Properties predicted by machine learning (not first-principles results)

## In7Al8IrO24 in P-3m1
ML-HSE results
predicted bandgap: 2.34 eV

## As11Te66Se19S4 glass
ML-r²SCAN+D3 results
remark: a learned potential made the glass
predicted electronic gap not counting tail states: 0.99 eV